Surrogate-model predictions

When TiGa3(112) on top of NbTe2(10-1) is calculated with surrogate r²SCAN+rVV10, the work of separation is 0.89 J/m².

When fcc Co(111) on top of GaP(111)B is calculated with surrogate r²SCAN+rVV10 (remark: this method failed a lab check: work of separation), the work of separation is 2.91 J/m².

We ran surrogate r²SCAN+rVV10 on Pnma NiSi(111) on P-1 In4Sn3O12(01-1) (remark: this method failed a lab check: work of separation) and found that its work of separation is 2.24 J/m².

When BaMoO3(110) on top of MgF2(100) is calculated with surrogate r²SCAN+rVV10 (remark: this method failed a lab check: work of separation), the work of separation is 0.9 J/m².

We ran surrogate r²SCAN+rVV10 on Fm-3m HgPo(110) on Cmc21 Ag2GeS3(110) (remark: this method failed a lab check: work of separation) and found that its work of separation is 0.71 J/m².

We ran surrogate r²SCAN+rVV10 on TiC(100) on top of VH2(111) and found that its work of separation is 2.17 J/m².

When MoSi2(101) on top of YGa2(10-11) is calculated with surrogate r²SCAN+rVV10, the work of separation is 2.36 J/m².

When Y3Ge4(001) on top of Li3Sb(110) is calculated with surrogate r²SCAN+rVV10 (remark: this method failed a lab check: work of separation), the work of separation is 1.06 J/m².

We ran surrogate r²SCAN+rVV10 on Zn(0001) on top of AlO2H(100) (remark: this method failed a lab check: work of separation) and found that its work of separation is 0.3 J/m².

When Pd4S(100) on top of V2AlC(0001) is calculated with surrogate r²SCAN+rVV10, the work of separation is 5.19 J/m².

We ran surrogate r²SCAN+rVV10 on the Al(001)–ZrSiO4(101) interface (remark: this method failed a lab check: a work of adhesion's change between two substrates) and found that its work of separation is 1.39 J/m².

When HoTl(111) on top of Ag2SeO4(001) is calculated with surrogate r²SCAN+rVV10 (remark: this method failed a lab check: work of separation), the work of separation is 3.59 J/m².

When Tl(10-10) on top of Li(110) is calculated with surrogate r²SCAN+rVV10, the work of separation is 1.18 J/m².

When Fm-3m BaSe(100) on P-3m1 ZrS2(0001) is calculated with surrogate r²SCAN+rVV10, the work of separation is 0.42 J/m².

We ran surrogate r²SCAN+rVV10 on ZrGeTe4(010) on top of Sr2Sn(001) and found that its work of separation is 0.96 J/m².

We ran surrogate r²SCAN+rVV10 on Au(111) on N-ended MoN(11−20) (δ-MoN structure) (remark: this method has passed no lab check, and failed one on pairs that react) and found that its work of separation is 0.79 J/m².

When LaS(100) on top of Ti4O5(001) is calculated with surrogate r²SCAN+rVV10, the work of separation is 1.21 J/m².

When YCu5(10-10) on top of In4Se3(100) is calculated with surrogate r²SCAN+rVV10 (remark: this method failed a lab check: work of separation), the work of separation is 2.21 J/m².

We ran surrogate r²SCAN+rVV10 on PtGe(101) on top of TaB(111) and found that its work of separation is 3.4 J/m².

When Be(10-10) on top of CaH2(001) is calculated with surrogate r²SCAN+rVV10 (remark: this method failed a lab check: work of separation), the work of separation is 1.3 J/m².

We ran surrogate r²SCAN+rVV10 on Mg(0001) on TaN-ended TaN(0001) (ε-TaN structure) (remark: this method has passed no lab check, and failed one on pairs that react) and found that its work of separation is 2.8 J/m².

When P63/mmc Ru2B3(10-10) on P-3m1 SrMg2As2(10-11) is calculated with surrogate r²SCAN+rVV10 (remark: this method failed a lab check: work of separation), the work of separation is 1.5 J/m².

We ran surrogate r²SCAN+rVV10 on cubic ZrO2(111) on top of CsAgO(110) and found that its work of separation is 0.43 J/m².

We ran surrogate r²SCAN+rVV10 on Pm-3m TaIr3(100) on C2/c Ta2O5(110) (remark: this method failed a lab check: work of separation) and found that its work of separation is 2.25 J/m².